Learned estimates of DFT results for known or invented materials (not first-principles results):

crystal & functional & remark & unrelaxed work of separation [J/m²] \\
\hline
crystalline PdW on amorphous Al2O3 & ML-r2SCAN & a learned potential made the glass & 2.04 \\
crystalline IrRu on amorphous HfO2 with 4.5 O/nm² between them & ML-r2SCAN & a learned potential made the glass & 1.73 \\
crystalline AgHf on a HfO2 substrate & ML-r2SCAN & a learned potential made the glass & 3.04 \\
AgTa on a SiO2 substrate & ML-r2SCAN & a learned potential made the glass & 0.45 \\